Q: What does ML-r2SCANh give for CsB4O6 [P-3, no. 147]?
A: The static relative permittivity is 4.92.

Q: What does ML-r²SCAN give for the (010) surface of Th3ZrO8 [P-1]?
A: The specific surface energy is 1.13 J m-2.

Task: estimate the ML-HSE06 result for MnFe14Al [Cmmm, no. 65].
Answer: estimated band gap 0.00 eV

Q: What does ML-r²SCAN give for the Al2O3/Ru3Sr interface, with 2 O/nm² at the interface (remark: a learned potential made the glass; this method failed a lab check)?
A: The eWF is 3.34 eV.

Task: estimate the ML-r2SCAN+rVV10 result for a-W0.5Mg0.39Nb0.11O2.17 (remark: a learned potential made the glass).
Answer: Young's modulus E 57 GPa

Q: What does ML-r²SCAN give for Mg3TaTe3Mo2Au3 [I4/mmm]?
A: The Drude plasma energy ħΩ_p is 3.03 eV.

Q: What does ML-HSE06 with spin–orbit coupling give for the AlAs/In0.1875Al0.1875Ga0.625As interface grown on GaAs(001) (remark: this method failed a lab check)?
A: The hole barrier from AlAs into In0.1875Al0.1875Ga0.625As is -0.55 eV.

Q: What does ML-r2SCAN+rVV10 give for K3Ac2PuS6 [C2/m, no. 12]?
A: The formation energy per atom is -2.12 eV/atom.

Task: estimate the ML-r²SCAN result for K8Ge (1 0 0) [I4/mmm, no. 139].
Answer: work function φ 2.12 eV

Task: estimate the ML-r2SCAN+rVV10 with HSE06 band edges result for the FeGa3(001) (P42/mnm)/GaP(100) (F-43m) heterointerface, lattice match 2.
Answer: hole barrier from FeGa3 into GaP 0.22 eV

Task: estimate the ML-r²SCAN result for CrZnPdO4 [Imma, no. 74].
Answer: hole eff. mass 1.98 m0

Q: What does ML-r²SCAN give for Al3TcO [P4/mmm, no. 123]?
A: The compression modulus is 165 GPa.

Task: estimate the ML-r2SCAN+rVV10 result for Ti4RhCu (1 0 3) [P4/mmm, no. 123].
Answer: work function φ 4.25 eV

Q: What does ML-r2SCAN+rVV10 give for a-Sn0.64In0.18Al0.18O1.82 (remark: a learned potential made the glass)?
A: The density ρ is 6.21 g/cc.

Q: What does ML-r2SCAN+rVV10 give for InMg2Te4 [I-42d, no. 122]?
A: The G-modulus is 7.2 GPa.

Q: What does ML-r²SCAN give for CaMnNiP2 [Cm]?
A: The compression modulus is 77 GPa.

Task: estimate the ML model of the study of a defect (r2SCAN, against HSE06's band edges, with one trapped carrier's self-interaction removed) result for Mn on Te's site in ZnBe3Te4 [Pmn21] (remark: further charges may be stable).
Answer: energy of formation of the defect with the Fermi energy at the gap centre, in the growth limit that favours it 2.74 eV

Q: What does ML-HSE06 give for a-Te0.65Ge0.29Se0.06 (remark: a learned potential made the glass)?
A: The estimated band gap excluding tail states is 1.27 eV.

Task: estimate the ML-HSE06 with spin–orbit coupling result for the Ga0.0625In0.9375As/In0.1875Al0.25Ga0.5625P interface grown on GaAs(001) (remark: this method failed a lab check).
Answer: hole barrier from In0.9375Ga0.0625As into In0.1875Al0.25Ga0.5625P 0.81 eV

Q: What does ML-r2SCAN+rVV10 give for Ni3N(0001) (P6322) grown on SnF4(001) (I4/mmm) (remark: this method failed a lab check)?
A: The ideal work of separation is 0.69 J m-2.

Q: What does ML-r²SCAN give for InZr2Al (0 1 0) [Cmcm, no. 63]?
A: The work function φ is 4.45 eV.

Q: What does ML-r²SCAN give for BaScPd (1 0 1) [P4/nmm, no. 129]?
A: The work function φ is 2.36 eV.

Task: estimate the ML-r²SCAN result for CsK3MnTc3O16 [P1, no. 1].
Answer: average electron effective mass 28 m0

Task: estimate the ML-HSE06 with spin–orbit coupling result for the Ge0.9375Si0.0625/Ge0.5625Si0.4375 interface grown on Si0.5Ge0.5(001) (remark: this method failed a lab check).
Answer: electron barrier from Si0.0625Ge0.9375 into Si0.4375Ge0.5625 -0.17 eV